Learned estimates of DFT results for known or invented materials (not calculations)

When a film of Ni3Sn4 on germanium (111) is calculated with ML-r²SCAN with HSE06 band edges (remark: this method failed a lab check), the Schottky barrier Φ_n is 0.67 eV.
We ran ML-r²SCAN with HSE06 band edges on AgZn on β-Ga2O3(-201) (remark: this method failed a lab check) and found that its Schottky barrier Φ_n is 0.45 eV.
When a film of ZrCr2 on InAlAs2 (110) is calculated with ML-r²SCAN with HSE06 band edges (remark: this method failed a lab check), the Schottky barrier Φ_n is 0.40 eV.
We ran ML-r²SCAN with HSE06 band edges on a film of PdGa5 on 4H-SiC (000-1) (remark: this method failed a lab check) and found that its Schottky barrier Φ_n is 2.48 eV.
When a film of CoIn2 on silicon (111) is calculated with ML-r²SCAN with HSE06 band edges (remark: this method failed a lab check), the Schottky barrier Φ_n is 0.57 eV.
We ran ML-r²SCAN with HSE06 band edges on a film of niobium dihydride on zinc oxide (10-10) (remark: this method failed a lab check) and found that its Schottky barrier Φ_n is -0.03 eV.
When a film of iridium oxide on germanium (110) is calculated with ML-r²SCAN with HSE06 band edges (remark: this method failed a lab check), the Schottky barrier Φ_n is 0.44 eV.
When a film of Y3Si5 on zinc oxide (000-1) is calculated with ML-r²SCAN with HSE06 band edges (remark: this method failed a lab check), the Schottky barrier Φ_n is -0.21 eV.
When a film of scandium arsenide on germanium (111) is calculated with ML-r²SCAN with HSE06 band edges (remark: this method failed a lab check), the Schottky barrier Φ_n is 0.33 eV.
When CaGe on diamond(111) is calculated with ML-r²SCAN with HSE06 band edges (remark: this method failed a lab check), the Schottky barrier Φ_n is 3.94 eV.
We ran ML-r²SCAN with HSE06 band edges on a film of Ni3Sn4 on diamond (110) (remark: this method failed a lab check) and found that its Schottky barrier Φ_n is 4.22 eV.
When a film of ZrVSi on InAlAs2 (110) is calculated with ML-r²SCAN with HSE06 band edges (remark: this method failed a lab check), the Schottky barrier Φ_n is 0.43 eV.